Machine-learning estimates, not calculations

Calculations on F at a site normally held by Se and a single Nb atom replacing Zn on neighbouring sites in sphalerite ZnSe with estimated HSE06 (remark: shallow levels aren't counted) yield a +1/0 level, VBM-referenced of 1.75 eV.

Calculations on a complex of Mn on the Y site and a Ni_i interstitial in bixbyite Y2O3 with ML-HSE06 yield a binding energy (attraction positive) for Mn_Y(-1) + Ni_i(+1) → Mn_Y–Ni_i(0) of 1.22 eV.

With surrogate HSE06, we obtain for a nearest-neighbor pair of an Y atom occupying a Hf site and Li on the Hf site in HfZrO4 (Pc) (an ordered alloy) a binding energy of the complex formed via Li_Hf(-3) + Y_Hf(-1) → Li_Hf–Y_Hf(-4) of -0.36 eV.

With ML-predicted r2SCAN, we obtain for O-site As with an adjacent O vacancy, q = +3 in Al2O3 (C2/m) (θ-phase) a rate-limiting migration barrier of 2.49 eV.

Calculations on In on B's site next to Y on B's site in bulk hexagonal BN with ML-HSE06 (remark: shallow levels aren't counted) yield a transition level above valence band (+1/0) of 1.35 eV.

Calculations on the Ag_Si-Au_Si complex in diamond cubic Si (Fd-3m) with ML-predicted HSE06 yield a binding energy (positive if they attract) (Ag_Si(0) + Au_Si(0) → Ag_Si–Au_Si(0)) of 1.72 eV.

Calculations on the Fe_i-O_i complex in α-quartz SiO2 with estimated HSE06 yield a binding energy for all-neutral constituents of 3.37 eV.

With estimated HSE06, we obtain for a nearest-neighbor pair of interstitial Li and F at a Se site in 2H-WSe2 (remark: shallow levels aren't counted) a transition level above valence band (+1/0) of 0.79 eV.

Calculations on Ta substituting for Hf beside a Nb atom occupying a Hf site in baddeleyite-type HfO2 with ML-HSE06 yield a binding energy for E_F pinned at mid-gap of -0.15 eV.

With surrogate HSE06, we obtain for the V_Ga-Be_i pair in hexagonal GaN a neutral complex dissociation energy of 7.86 eV.

With estimated r2SCAN, we obtain for P migration by the interstitial mechanism in InGaZnO4 (P2/m) (ordered crystalline, charge -1) a rate-limiting migration barrier of 0.96 eV.

Calculations on one B atom in place of a host Zr atom and Ti at a site normally held by Zr side by side in m-ZrO2 with surrogate HSE06 yield a charge-neutral pair binding energy of 0.31 eV.